Pmmn CuTe(001) on C2/c Li3TaO4(001) was studied in ML-r2SCAN+rVV10 (remark: this method failed a lab check), where its interfacial work of separation equals 0.3 J/m². Within ML-r2SCAN+rVV10, Pm-3m RuAl(100) on I-42d CuBS2(101) (remark: this method failed a lab check) is found to have an interfacial work of separation of 3.1 J/m². WB₂(0001) (P6₃/mmc) grown on GdScO₃(110) (Pnma) was studied in ML-r2SCAN+rVV10 (remark: this method failed a lab check), where its interfacial work of separation equals 2.1 J/m². Within ML-r2SCAN+rVV10, F-43m CdTe(110) on F-43m SiC(110) (remark: this method failed a lab check) is found to have an interfacial work of separation of 1.1 J/m². Within ML-r2SCAN+rVV10, W(100) (Im3̄m) grown on In₄Se₃(010) (Pnnm) (remark: this method failed a lab check) is found to have an interfacial work of separation of 2.4 J/m². Fm-3m NaBr(100) on R-3c AlF3(0001) was studied in ML-r2SCAN+rVV10 (remark: this method failed a lab check), where its interfacial work of separation equals 0.5 J/m². Within ML-r2SCAN+rVV10, CdGeAs₂(110) (I4̄2d) grown on PbBi₂S₄(001) (Pnma) (remark: this method failed a lab check) is found to have an interfacial work of separation of 0.6 J/m². P63/mmc Zr(10-10) on Fd-3m MgRh2O4(100) was studied in ML-r2SCAN+rVV10 (remark: this method failed a lab check), where its interfacial work of separation equals 7.0 J/m². Within ML-r2SCAN+rVV10, WSi₂(001) (I4/mmm) grown on RuSi(100) (P2₁3) (remark: this method failed a lab check) is found to have an interfacial work of separation of 4.2 J/m². LaZn₅(101̄0) (P6/mmm) grown on ZrSe₂(0001) (P3̄m1) was studied in ML-r2SCAN+rVV10 (remark: this method failed a lab check), where its interfacial work of separation equals 1.3 J/m². Within ML-r2SCAN+rVV10, Pnnm CuSe2(010) on R-3m CaCN2(01-12) (remark: this method failed a lab check) is found to have an interfacial work of separation of 0.4 J/m². Fm-3m La(111) on I4/mmm Bi2O2Se(103) was studied in ML-r2SCAN+rVV10 (remark: this method failed a lab check), where its interfacial work of separation equals 2.8 J/m². SrCl₂(110) (Fm3̄m) grown on Ge(100) (Fd3̄m), coincidence cell 2 was studied in ML-r2SCAN+rVV10 (remark: this method failed a lab check), where its interfacial work of separation equals 0.4 J/m². P4/nmm CaHCl(001) on I-4 Cu2ZnSnS4(001) was studied in ML-r2SCAN+rVV10 (remark: this method failed a lab check), where its interfacial work of separation equals 0.4 J/m². MoO₂(100) (P4₂/mnm) grown on PbTiO₃(100) (Pm3̄m) was studied in ML-r2SCAN+rVV10 (remark: this method failed a lab check), where its interfacial work of separation equals 0.8 J/m². Within ML-r2SCAN+rVV10, Fm-3m SrO(100) on R3m BaTiO3(11-20) (remark: this method failed a lab check) is found to have an interfacial work of separation of 0.6 J/m².